# Predictions of a model fitted to DFT for possibly hypothetical materials (not first-principles results)

With ML-r2SCAN+rVV10, we obtain for melt-quenched amorphous In2O3-Ga2O3-SiO2-SnO2 (molar ratio 37.2:17.8:27.9:17.1) (remark: a learned potential made the glass) a formation energy per atom (E_form) of -2.06 eV per atom. With ML-r2SCAN+rVV10, we obtain for melt-quenched amorphous B65H20N9Cu6 (ρ = 2.340 g/cm³) (remark: a learned potential made the glass) a formation energy per atom (E_form) of 0.00 eV per atom. With ML-r2SCAN+rVV10, we obtain for melt-quenched amorphous B2O3-SiO2-ZrO2 (molar ratio 32.5:42.4:25.2) (remark: a learned potential made the glass) a formation energy per atom (E_form) of -2.88 eV per atom. Calculations on melt-quenched amorphous Bi36Si32Te25In7 with ML-r2SCAN+rVV10 (remark: a learned potential made the glass) yield a formation energy per atom (E_form) of 0.03 eV per atom. Calculations on melt-quenched amorphous Se41Te37Ge22 with ML-r2SCAN+rVV10 (remark: a learned potential made the glass) yield a formation energy per atom (E_form) of -0.06 eV per atom. With ML-r2SCAN+rVV10, we obtain for amorphous Sb39Te31Se30 (remark: a learned potential made the glass) a formation energy per atom (E_form) of -0.09 eV per atom. Calculations on melt-quenched amorphous WO3-BaO (molar ratio 54:46) with ML-r2SCAN+rVV10 (remark: a learned potential made the glass) yield a formation energy per atom (E_form) of -2.75 eV per atom. With ML-r²SCAN, we obtain for amorphous Ni39Mo29Si20P12 (remark: a learned potential made the glass) a formation energy per atom (E_form) of -0.29 eV per atom. With ML-r2SCAN+rVV10, we obtain for melt-quenched amorphous Si0.45Y0.31B0.24O1.25N0.31 (remark: a learned potential made the glass) a formation energy per atom (E_form) of -2.77 eV per atom. Calculations on melt-quenched amorphous HfO2-SiO2-Y2O3 (molar ratio 66.7:27.5:5.8) with ML-r2SCAN+rVV10 (remark: a learned potential made the glass) yield a formation energy per atom (E_form) of -3.53 eV per atom. With ML-r2SCAN+rVV10, we obtain for melt-quenched amorphous TeO2-Ta2O5 (molar ratio 91.3:8.7) (remark: a learned potential made the glass) a formation energy per atom (E_form) of -1.44 eV per atom. Calculations on melt-quenched amorphous In2O3-SnO2-MgO-Al2O3 (molar ratio 26.5:36.1:34.8:2.6) with ML-r2SCAN+rVV10 (remark: a learned potential made the glass) yield a formation energy per atom (E_form) of -2.07 eV per atom.